Estimates for ideal, clean interfaces

MgSb2O6 (001)/KLaTe2 (10-14)
functional: estimated r2SCAN+rVV10
work of separation: 1.67 J m⁻²

ThN (100)/Mo5Ge3 (110)
functional: estimated r2SCAN+rVV10
work of separation: 2.54 J m⁻²

hexagonal Co (0001)/Fe4N (111)
functional: estimated r2SCAN+rVV10
work of separation: 5.13 J m⁻²

TiSi (001)/TiC (100)
functional: estimated r2SCAN+rVV10
work of separation: 2.53 J m⁻²

I4/mmm La2O2Te(101) on P4/nmm LaOCl(001)
functional: estimated r2SCAN+rVV10
work of separation: 0.39 J m⁻²

Pd (100)/CaF2 (111)
functional: estimated r2SCAN+rVV10
remark: this method failed a lab check: work of separation
work of separation: 0.52 J m⁻²

NbB2 (10-11)/Ti2GaN (0001)
functional: estimated r2SCAN+rVV10
work of separation: 4.6 J m⁻²

Li3N (11-20)/CaGa2As2 (10-14)
functional: estimated r2SCAN+rVV10
work of separation: 1.38 J m⁻²

Fm-3m YB12(100) on Pm-3m HoHg(110)
functional: estimated r2SCAN+rVV10
work of separation: 2.88 J m⁻²

P6322 Ni3N(0001) on P-421m BaTe3(100)
functional: estimated r2SCAN+rVV10
remark: this method failed a lab check: work of separation
work of separation: 2.34 J m⁻²

Ag (110)/Ta (111)
functional: estimated r2SCAN+rVV10
work of separation: 3.27 J m⁻²

Fe2B (001)/Y3Ge5 (011)
functional: estimated r2SCAN+rVV10
work of separation: 3.05 J m⁻²

P6/mmm LaZn5(11-21) on P4/mbm Nb3Si2(100)
functional: estimated r2SCAN+rVV10
work of separation: 3.34 J m⁻²

Ti3O (0001)/SrCl2 (111)
functional: estimated r2SCAN+rVV10
remark: this method failed a lab check: work of separation
work of separation: 1.17 J m⁻²

Nb3B2 (100)/Cu2CdGeS4 (110)
functional: estimated r2SCAN+rVV10
remark: this method failed a lab check: work of separation
work of separation: 2.68 J m⁻²

LaMg2 (110)/RbSmO2 (0001)
functional: estimated r2SCAN+rVV10
remark: this method failed a lab check: work of separation
work of separation: 0.26 J m⁻²